Compound, Symmetry, Theory, Sunlight absorbed by an opaque piece [%]
Y4GeBiTe2, P2/m, ML-r2SCAN+rVV10, 62.4
Tm4Cr7Ge6, Im-3m, ML-DFT (r2SCAN), 51.2
SnGa2Rh3, Pmma, ML-DFT (r2SCAN), 43.4
AuNi2La, Fm-3m, ML-DFT (r2SCAN), 40.6
BaPdAgIn, R3m, ML-DFT (r2SCAN), 37.0
Pt2SbTe, Pmmn, ML-DFT (r2SCAN), 29.5
ErCuGa2, Cmcm, ML-DFT (r2SCAN), 42.3
Cu2Bi3PAu12, P3, ML-DFT (r2SCAN), 31.4
CrCa2YH8, P-3m1, ML-DFT (r2SCAN), 78.4
Y6As2TeS3, C2/m, ML-DFT (r2SCAN), 50.3
Sc6Pd5As, C2, ML-DFT (r2SCAN), 45.0
Ta3Zn2B6Mo2Os, R3, ML-DFT (r2SCAN), 43.5
Ru2Ni10Zn5Zr2, R-3m, ML-DFT (r2SCAN), 36.0
Mn3Mo2Zr, P4/mmm, ML-DFT (r2SCAN), 39.5
WTaSi, P-62m, ML-DFT (r2SCAN), 45.5
Al8C3P4, R-3m, ML-DFT (r2SCAN), 75.7